Estimates for ideal, clean interfaces

hexagonal CuS(0001)/monoclinic Pt5Se4(001) junction
functional: ML-predicted r2SCAN+rVV10
work of separation W_sep: 1.03 J m⁻²

CsCl-type ErMg(100)/rhombohedral Bi2Te3(0001) junction
functional: ML-predicted r2SCAN+rVV10
remark: this method failed a lab check: work of separation
work of separation W_sep: 2.34 J m⁻²

foordite SnNb2O6(100)/rhombohedral MnTiO3(01-12) junction
functional: ML-predicted r2SCAN+rVV10
work of separation W_sep: 0.7 J m⁻²

Pnma HfSi(001) on Fm-3m LiI(110)
functional: ML-predicted r2SCAN+rVV10
remark: this method failed a lab check: work of separation
work of separation W_sep: 0.5 J m⁻²

Ta(110)/rutile-structured MgF2(100)
functional: ML-predicted r2SCAN+rVV10
remark: this method failed a lab check: a work of adhesion's change between two substrates
work of separation W_sep: 0.72 J m⁻²

cubic FeNi3(100)/rhombohedral NaYS2(10-14) junction
functional: ML-predicted r2SCAN+rVV10
remark: this method failed a lab check: work of separation
work of separation W_sep: 1.53 J m⁻²

body-centered cubic Ta(110)/cubic antiperovskite Ca3PN(100) junction
functional: ML-predicted r2SCAN+rVV10
remark: this method failed a lab check: work of separation
work of separation W_sep: 1.91 J m⁻²

I41/amd YSi2(103) on Fm-3m Ac(110)
functional: ML-predicted r2SCAN+rVV10
work of separation W_sep: 1.71 J m⁻²

face-centered cubic Pb(100)/cubic Nb3Sn(100) junction
functional: ML-predicted r2SCAN+rVV10
work of separation W_sep: 2.12 J m⁻²

P4/mmm MnGa(001) on P-4m2 Si3Ge(110) [diamond structure (100)]
functional: ML-predicted r2SCAN+rVV10
remark: this method failed a lab check: work of separation
work of separation W_sep: 3.15 J m⁻²

rhombohedral PdCoO2(01-15)/rhombohedral perovskite CsGeI3(11-20) junction
functional: ML-predicted r2SCAN+rVV10
remark: this method failed a lab check: work of separation
work of separation W_sep: 0.95 J m⁻²

body-centered cubic Mo(111)/face-centered cubic Al(110) junction
functional: ML-predicted r2SCAN+rVV10
work of separation W_sep: 4.46 J m⁻²

hexagonal YSi2(10-11)/rhombohedral KBrO3(11-20) junction
functional: ML-predicted r2SCAN+rVV10
remark: this method failed a lab check: work of separation
work of separation W_sep: 2.34 J m⁻²

rhombohedral MgPdF6(01-12)/hexagonal AlN(11-20) junction
functional: ML-predicted r2SCAN+rVV10
work of separation W_sep: 2.21 J m⁻²

face-centered cubic Au(100)/FeSi-type PdGa(100) junction
functional: ML-predicted r2SCAN+rVV10
work of separation W_sep: 2.41 J m⁻²

orthorhombic V3B4(110)/orthorhombic IrSi(101) junction
functional: ML-predicted r2SCAN+rVV10
work of separation W_sep: 3.62 J m⁻²

cubic GaP(111)B/rhombohedral RbErS2(0001) junction
functional: ML-predicted r2SCAN+rVV10
work of separation W_sep: 0.58 J m⁻²

Pm-3m LaMg(111) on Pm-3m TmAu(111)
functional: ML-predicted r2SCAN+rVV10
work of separation W_sep: 2.21 J m⁻²

P4/mmm FePt(101) on R-3m RbDyO2(0001)
functional: ML-predicted r2SCAN+rVV10
remark: this method failed a lab check: work of separation
work of separation W_sep: 0.41 J m⁻²

Ia-3 Lu2O3(100) on Pnma LaBO3(101)
functional: ML-predicted r2SCAN+rVV10
work of separation W_sep: 1.88 J m⁻²

P63/mmc Ho(0001) on Pa-3 PdSb2(111)
functional: ML-predicted r2SCAN+rVV10
work of separation W_sep: 3.28 J m⁻²

body-centered cubic Na(110)/CsCl-type YAg(100) junction
functional: ML-predicted r2SCAN+rVV10
work of separation W_sep: 1.25 J m⁻²

hexagonal BN(0001)/tetragonal PbF4(001) junction
functional: ML-predicted r2SCAN+rVV10
work of separation W_sep: 0.42 J m⁻²

Ca(111)/rock salt-structured MgO(110)
functional: ML-predicted r2SCAN+rVV10
remark: this method failed a lab check: a work of adhesion's change between two substrates
work of separation W_sep: 1.75 J m⁻²